# ML estimates for real and hypothetical materials (not simulated directly)

Q: What does ML-DFT-r2SCAN give for amorphous Ge51Zn49 oxide (remark: a learned potential made the glass)?
A: The DC dielectric constant is 10.2.